# A fitted model's guesses for real and hypothetical materials (not simulated directly)

Crystal; Theory; Remark; Predicted gap without tail states [eV]
amorphous Te-As-Ge (18 at.% As and 18 at.% Ge, balance Te); ML-HSE06; a learned potential made the glass; 1.31